formula	symmetry	method	result
monoclinic MoSnLi$_2$O$_6$	Cm	ML-HSE06	high-frequency dielectric constant ε$_∞$ 4.0
monoclinic PtSe$_2$O$_5$	C2/c	ML-HSE06	high-frequency dielectric constant ε$_∞$ 3.9
orthorhombic BeLiB$_3$O$_6$	Pna2$_1$	ML-r2SCAN	electronic dielectric permittivity ε$_{el}$ (r2SCAN meta-GGA) 2.5
monoclinic PZT 75/25	P2$_1$	ML-r2SCANh	high-frequency dielectric constant ε$_∞$ 5.4
orthorhombic BeNa$_2$Se$_2$	Ibam	ML-r2SCAN	electronic dielectric permittivity ε$_{el}$ (r2SCAN meta-GGA) 4.3
monoclinic Ba$_2$C$_2$O$_4$	P2$_1$/c	ML-r2SCAN	high-frequency dielectric constant ε$_∞$ 3.0
monoclinic Ga$_3$Sc$_3$Te$_6$SeS$_2$	C2/m	ML-r2SCAN	high-frequency dielectric constant ε$_∞$ 9
monoclinic Fe$_2$Zn$_4$O$_7$	C2/m	ML-HSE06	high-frequency dielectric constant ε$_∞$ 4.3
orthorhombic Sc$_3$PO$_7$	C222$_1$	ML-HSE06	high-frequency dielectric constant ε$_∞$ 3.9
orthorhombic NiCaO$_2$	Cmcm	ML-r2SCAN and HSE06	high-frequency dielectric constant ε$_∞$ 4.2
cubic Mg$_3$Si$_6$As$_8$	P4$_3$32	ML-r2SCAN	electronic dielectric permittivity ε$_{el}$ (r2SCAN meta-GGA) 9
tetragonal Be$_7$Zn$_2$S$_8$	P$\bar{4}$m2	ML-HSE06	high-frequency dielectric constant ε$_∞$ 5.3
cubic NiBa$_3$Te$_4$	Pm$\bar{3}$m	ML-r2SCAN	electronic dielectric permittivity ε$_{el}$ (r2SCAN meta-GGA) 8
Ga$_3$In$_2$Y$_3$O$_{12}$ garnet	-	ML-HSE06, on the structure from r2SCAN	ion-clamped dielectric constant from the HSE06 hybrid functional 3.7
triclinic Li$_{21}$K$_3$As$_7$P$_{49}$	P$\bar{1}$	ML-r2SCAN	electronic dielectric permittivity ε$_{el}$ (r2SCAN meta-GGA) 6.6
Ca3Ga2P4	R3m	ML-r2SCAN	electronic dielectric permittivity ε$_{el}$ (r2SCAN meta-GGA) 9